formula  functional  remark  ⟨CN_cation⟩
non-crystalline 63.7SiO2-26.4BaO-9.9Al2O3 (mol%)  ML-r2SCAN+rVV10  a learned potential made the glass  4.88